A fitted model's guesses for real and hypothetical materials (not calculations).

formula & symmetry & system & functional & remark & (0/-1) charge transition level above the VBM [eV] \\
\hline
AlCuSeS & No. 24 & point defect $\mathrm{H_{i}}$ & ML-r2SCAN with HSE06 band edges & further charges may be stable & 1.29 \\